| Formula | Symmetry | Functional | Transverse sound velocity [km/s] |
|---|---|---|---|
| BaIn2Pt2 | I4/mmm | ML-r2SCAN | 1.43 |
| Li6Cr8Se2O31 | P-1 | ML-r2SCAN | 2.45 |
| Sm4CdS7 | P2_1/m | ML-r2SCAN+rVV10 | 2.50 |
| Mg5Sn3O | I4/mcm | ML-r2SCAN | 2.09 |
| Ti2AlSn | I-4m2 | ML-r2SCAN | 3.39 |
| Zr4C2SeS | P-6m2 | ML-r2SCAN | 4.24 |
| AlNi7 | Im-3m | ML-r2SCAN | 3.46 |
| Ru2TeO6 | P42/mnm | ML-r2SCAN+U | 3.59 |